CaSnGe (space group Cmcm, orthorhombic) by ML-r2SCAN -> lowest plasmon frequency 13 eV
HfMnCo2Ir2Ga2 (space group P-4m2, tetragonal) by ML-r2SCAN -> lowest plasmon frequency 18 eV
Zr4TiSi5Ge (space group Pm, monoclinic) by ML-r2SCAN -> lowest plasmon frequency 18 eV
Zr4Al15Si10As2C6 (space group Pmmm, orthorhombic) by ML-r2SCAN -> lowest plasmon frequency 18 eV